Estimates from a network trained on simulations for known or invented materials (not calculations):

ML-r2SCAN run on La2Pd4ZnSn3 (space group P-4m2, No. 115) finished: density of states at the Fermi energy = 0.560 per eV per atom
ML-r2SCAN run on CaLa2Co2 (space group P4/mbm, No. 127) finished: density of states at the Fermi energy = 0.479 per eV per atom